Machine-learning estimates.

ML-r²SCAN gives PbC4O9 (space group C2) a longitudinal e_max of 0.61 C/m².

ML-r²SCAN gives bismuth nickelate (BiNiO3) (space group R3, no. 146) a longitudinal e_max of 0.89 C/m².

ML-r²SCAN+rVV10 and r²SCAN predicts that ordered K0.5Na0.5GaTeS (space group P21, no. 4) has a longitudinal e_max of 0.25 C/m².

ML-r²SCAN predicts that CaZn4O5 (space group P3m1) has a longitudinal e_max of 1.35 C/m².

ML-r²SCAN+rVV10 and r²SCAN gives ordered ZnGeSb1.5P0.5 (space group C2, no. 5) a longitudinal e_max of 0.18 C/m².

ML-r²SCAN+U and HSE06 gives YCrWO6 (space group Pna21) a longitudinal e_max of 0.40 C/m².

ML-r²SCAN+rVV10 and r²SCAN gives Ca2Mg2InGaGe4P10 (space group Fmm2) a longitudinal e_max of 0.46 C/m².

ML-r²SCAN+rVV10 and r²SCAN gives Cd3Se2S (space group R3, no. 146) a longitudinal e_max of 0.31 C/m².